# Output of a DFT surrogate for known or invented materials

We ran ML-r2SCAN+rVV10 with HSE06 band edges on Al2O3(100) (C2/m) on a RbHoS2(10-11) (R-3m) substrate (remark: 4f levels left out) and found that its valence band discontinuity ΔEv (positive if higher in Al2O3) is -1.99 eV. When amorphous 57.8SiO2-14.5Li2O-21.7CaO-6Y2O3 (mol%) is calculated with ML-r2SCAN with HSE06's shift (remark: a learned potential made the glass; this method failed a lab check), the predicted optical band gap (Tauc) is 6.46 eV. When AlAu2Fe7 (space group P4/mmm, tetragonal) is calculated with ML-GGA-PBEsol, the bulk modulus B is 177 GPa. When Sr4Bi6Se13 (space group P21/m) is calculated with ML-r2SCAN+rVV10, the bulk modulus B is 42.9 GPa.